These calculated values have been blurred a little, so none is exact

When Zn_i [+2] in monoclinic ZrO2 is calculated with approximate r2SCAN, the migration barrier (within the (1 0 0) plane) is 2.38 eV.